Compound & Method & Remark & CBO (second layer − the first layer) [eV] \\
\hline
SrHfO3/KNbO3 on Sr0.5Ca0.5HfO3(001) & an ML model of a dielectric-dependent hybrid + SOC & this method failed a lab check & -3.01 \\
interface of KNbO₃ with LaAl₀.₂₅Sc₀.₇₅O₃, strained to K₀.₅Ag₀.₅TaO₃ (001) & an ML model of a dielectric-dependent hybrid + SOC & this method failed a lab check & 3.36 \\
interface of β-Al₀.₇₅Ga₁.₂₅O₃ with β-Al₀.₅In₀.₂₅Ga₁.₂₅O₃, strained to β-Al₁.₂₅Ga₀.₇₅O₃ (2̄01) & an ML model of a dielectric-dependent hybrid + SOC & this method failed a lab check & -0.41 \\
interface of BaZr₀.₇₅Ti₀.₂₅O₃ with LaScO₃, strained to KTaO₃ (001) & an ML model of a dielectric-dependent hybrid + SOC & this method failed a lab check & 2.07 \\
interface of PbHf₀.₇₅Sn₀.₂₅O₃ with BiScO₃, strained to SrTiO₃ (001) & an ML model of a dielectric-dependent hybrid + SOC & this method failed a lab check & 0.55 \\
interface of CaSnO₃ with BiYO₃, strained to KTa₀.₅Sb₀.₅O₃ (001) & an ML model of a dielectric-dependent hybrid + SOC & this method failed a lab check & 0.72 \\
interface of PbTiO₃ with PbTi₀.₂₅Ge₀.₇₅O₃, strained to KTaO₃ (001) & an ML model of a dielectric-dependent hybrid + SOC & this method failed a lab check & 0.02 \\
interface of β-Al₁.₅In₀.₅O₃ with β-Al₁.₂₅Ga₀.₇₅O₃, strained to β-Al₀.₅In₀.₂₅Ga₁.₂₅O₃ (010) & an ML model of a dielectric-dependent hybrid + SOC & this method failed a lab check & 0.45 \\